Estimated by a model fitted to DFT

[ML-HSE06] monoclinic hafnium dioxide, copper–vacancy complex (Cu_i–Va_O) (remark: shallow levels aren't counted): (2-/3-) thermodynamic transition level above the valence band edge = 5.59 eV
[surrogate HSE06] zincblende zinc(II) sulfide [F-43m], lithium–titanium complex (Li_i–Ti_Zn) (remark: shallow levels aren't counted): (0/-) thermodynamic transition level above the valence band edge = 3.29 eV
[surrogate HSE06] monoclinic zirconium oxide [P21/c], sodium–germanium complex (Na_i–Ge_Zr): complex binding energy (Ge_Zr^2- + Na_i^+ → (Ge_Zr–Na_i)^-, > 0 is attractive) = 0.82 eV
[surrogate r2SCAN] nickel disilicide [Fm-3m], Va_Si-mediated N_Si diffusion, fluorite-type: migration barrier = 1.77 eV
[ML-r2SCAN] tungsten disulphide [P63/mmc], interstitial arsenic diffusion, bulk 2H, charge state -1: migration barrier = 0.99 eV
[estimated HSE06] 4H-carborundum, phosphorus–chlorine complex (P_C–Cl_Si) (remark: shallow levels aren't counted): (+/0) thermodynamic transition level below the conduction band edge = 1.19 eV
[ML-HSE06] cassiterite (stannic oxide), tungsten–calcium complex (W_Sn–Ca_Sn) (remark: shallow levels aren't counted): (+/0) thermodynamic transition level above the valence band edge = 0.5 eV
[ML-estimated HSE06] molybdenite (molybdenum(IV) sulfide) [P63/mmc], vanadium in an interstitial position paired with manganese in an interstitial position: complex binding energy (Mn_i^+ + vanadium_i^0 → (Mn_i–vanadium_i)^+, > 0 is attractive) = 0.87 eV
[estimated HSE06] bixbyite scandium(III) oxide, rhenium–silver complex (Re_Sc–Ag_Sc): complex binding energy (Ag_Sc^0 + Re_Sc^3+ → (Ag_Sc–Re_Sc)^3+, > 0 is attractive) = 0.34 eV
[estimated HSE06] beta-trisilicon tetranitride, iodine–carbon complex (I_N–C_N): complex binding energy (neutral defects, > 0 is attractive) = 2.22 eV
[surrogate HSE06] hafnon (hafnium orthosilicate), selenium–carbon complex (Se_O–C_Si): complex binding energy (C_Si^0 + Se_O^2+ → (C_Si–Se_O)^2+, > 0 is attractive) = 2.61 eV
[estimated HSE06] TiO2 [P42/mnm], Pd migration by the interstitial mechanism, rutile, charge 0: migration barrier = 0.79 eV